Estimated by a model fitted to DFT

Compound	Theory	Work of separation [J/m²]
IrO2(100) with a ScSi(111) overlayer	ML-estimated r2SCAN+rVV10	4.7
LaH2(110) with a ScPt3(111) overlayer	ML-estimated r2SCAN+rVV10	2.2